Properties predicted by machine learning for real and hypothetical materials

We ran ML-r2SCAN+D3 on Te64Ge21As15 glass (remark: a learned potential made the glass) and found that its predicted gap without tail states is 0.97 eV. When Ge39S36Si11Ga8Se6 glass is calculated with ML-r2SCAN+D3 (remark: a learned potential made the glass), the predicted gap without tail states is 1.53 eV. We ran ML-r2SCAN+D3 on Ga84As16 glass (remark: a learned potential made the glass) and found that its predicted gap without tail states is 1.71 eV. When a-SiYTiOxNy (Si:Y:Ti = 84:11:5, O:N = 91:9) is calculated with ML-DFT-HSE06 (remark: a learned potential made the glass), the predicted electronic gap counting tail states is 4.15 eV.